Crystal, Symmetry, System, Theory, "Average LTC at 300 K excluding isotope scattering, from r2SCAN Boltzmann transport calculations [W/(m K)]"
BaSrCa2Mn2S6, "I-4, No. 82", temperature: 300, ML-r²SCAN, 1.28